Within an ML model of the study of adsorption in HSE06 (starting from r2SCAN's structures), the (001) face of Fe5Pt4Cu intermetallic (P4/mmm, tetragonal) is found to have a Cl adsorption energy (HSE06) of -1.36 eV.

The (01-12) face of Ac4Fe3LaO12 (R32, rhombohedral) was studied in an ML model of the study of adsorption in HSE06+D4 (starting from r2SCAN's structures), where its HSE06-D4 adsorption energy of OH equals 0.41 eV.

The (100) surface of CsNpO3 (Pm-3m) was studied in ML-RPBE, where its energy of adsorption of NH (GGA-RPBE) equals 2.35 eV.

Within an ML model of the study of adsorption in HSE06+D4 (starting from r2SCAN's structures), the (114) surface of Pm6Al5Ga5 (Pmmm) is found to have a HSE06-D4 adsorption energy of CO of -1.79 eV.

The (122) face of Al8As8GaGe7 (Pmm2, orthorhombic) was studied in ML-DFT (r2SCAN), where its E_ads of OH (r2SCAN) equals -1.25 eV.

Within an ML model of the study of adsorption in HSE06+D4 (starting from r2SCAN's structures), the (110) face of ordered Sn0.5Si0.5 (F-43m, cubic) is found to have an E_ads(O) from HSE06+D4 of -0.80 eV.

The (110) surface of Mn4O3 (P2/m) was studied in ML-RPBE, where its energy of adsorption of CO (GGA-RPBE) equals -0.74 eV.

Within ML-DFT (r2SCAN), the (110) face of MnORuTiZr3 (F-43m, cubic) is found to have a meta-GGA (r2SCAN) adsorption energy for *F of -2.92 eV.

The (010) face of zirconium vanadium phosphide (ZrV2P) (Cmcm, orthorhombic) was studied in an ML model of the study of adsorption in HSE06 (starting from r2SCAN's structures), where its S adsorption energy (HSE06) equals -3.13 eV.

The (101) face of B2Fe5P (I4/mcm, tetragonal) was studied in ML-DFT (r2SCAN), where its E_ads of COOH (r2SCAN) equals -1.58 eV.

The (100) face of lead bismuth selenide (PbBi2Se4) (Pnma, orthorhombic) was studied in ML-RPBE, where its adsorption energy of atomic oxygen at the GGA-RPBE level equals 1.78 eV.

The (201) surface of Sb3Se4 (Cmmm) was studied in ML-RPBE, where its adsorption energy of atomic hydrogen at the GGA-RPBE level equals 0.30 eV.